Surrogate-model predictions

At the estimated r²SCAN+rVV10 level, P63/mmc Be(10-11) on I4/mmm VNi3(101) shows a work of separation (WoS) of 5.2 J/m2.

At the estimated r²SCAN+rVV10 level, the Fm-3m Pt(100)/P63/mmc PdTe(10-11) interface shows a work of separation (WoS) of 2.6 J/m2.

At the estimated r²SCAN+rVV10 level, the Fd-3m MgAl2O4(100)/C2/m Al2O3(100) interface shows a work of separation (WoS) of 1.4 J/m2.

According to estimated r²SCAN+rVV10, the Pm-3n Mo3Si(100)/P-6m2 WC(11-20) interface has a work of separation (WoS) of 5.5 J/m2.

According to estimated r²SCAN+rVV10, CaSnO3(001) (orthorhombic perovskite structure) covered by W(110) (remark: this method failed a lab check: a work of adhesion's change between two substrates) has an interfacial cleavage energy of 3.2 J/m2.

At the estimated r²SCAN+rVV10 level, the Pm-3m NiAl(110)/Fd-3m Lu2Ti2O7(110) interface (remark: this method failed a lab check: work of separation) shows a work of separation (WoS) of 0.9 J/m2.

At the estimated r²SCAN+rVV10 level, the C2/m Sc2Si2O7(010)/F-43m YNiSb(110) interface shows a work of separation (WoS) of 1.6 J/m2.

According to estimated r²SCAN+rVV10, the R32 Ni3S2(10-11)/Pnnm CuSe2(101) interface has a work of separation (WoS) of 0.9 J/m2.

At the estimated r²SCAN+rVV10 level, the Pm-3m LuMg(100)/P-3m1 MgO2H2(0001) interface (remark: this method failed a lab check: work of separation) shows a work of separation (WoS) of 0.8 J/m2.

At the estimated r²SCAN+rVV10 level, the Pm-3m LaSn3(100)/I-42d AgInTe2(001) interface (remark: this method failed a lab check: work of separation) shows a work of separation (WoS) of 1.2 J/m2.

According to estimated r²SCAN+rVV10, the P-6m2 NbN(10-10)/P4/mmm MnPt(001) interface has a work of separation (WoS) of 3.7 J/m2.

According to estimated r²SCAN+rVV10, the Pnma Cr3C(011)/Pm-3m Fe4N(100) interface has a work of separation (WoS) of 5.5 J/m2.

According to estimated r²SCAN+rVV10, Pnma Ni3B(011) on Pm-3m Ba3SnO(100) has a work of separation (WoS) of 2.3 J/m2.

At the estimated r²SCAN+rVV10 level, the Ibam Ti6Ge5(010)/Cmc21 Cs2Se3(010) interface (remark: this method failed a lab check: work of separation) shows a work of separation (WoS) of 1 J/m2.

At the estimated r²SCAN+rVV10 level, the P63/mmc Nb2AlC(0001)/R3c BiAlO3(11-20) interface (remark: this method failed a lab check: work of separation) shows a work of separation (WoS) of 4 J/m2.

According to estimated r²SCAN+rVV10, the P63/mmc Ta2AlC(0001)/P-4m2 CdZnTe2(100) [zincblende (110)] interface (remark: this method failed a lab check: work of separation) has a work of separation (WoS) of 2.3 J/m2.